Estimated by a model fitted to DFT

film of C49 HfGe2 (021) on tetragonal Ba2ZrO4 (110) | estimated r2SCAN+rVV10 (remark: this method failed a lab check: work of separation) | work of separation 1.02 J/m²
film of cubic PrB6 (111) on palmierite-type Sr3V2O8 (0001) | estimated r2SCAN+rVV10 (remark: this method failed a lab check: work of separation) | work of separation 0.86 J/m²
C2/m Nb2Se(001) on R-3m CuGaO2(11-20) | estimated r2SCAN+rVV10 (remark: this method failed a lab check: work of separation) | work of separation 1.01 J/m²
film of hexagonal YB2 (10-11) on face-centered cubic Pd (110) | estimated r2SCAN+rVV10 | work of separation 4 J/m²
Fd-3m ZrMo2(110) on Fm-3m Co2MnSi(110) | estimated r2SCAN+rVV10 | work of separation 4.27 J/m²
film of monoclinic TiS3 (001) on monoclinic As2Se3 (010) | estimated r2SCAN+rVV10 | work of separation 0.27 J/m²
film of rhombohedral Bi (0001) on trigonal TiTe2 (0001) | estimated r2SCAN+rVV10 | work of separation 0.37 J/m²
film of rhombohedral RbLuSe2 (10-14) on rhombohedral BaTiF6 (11-20) | estimated r2SCAN+rVV10 | work of separation 0.35 J/m²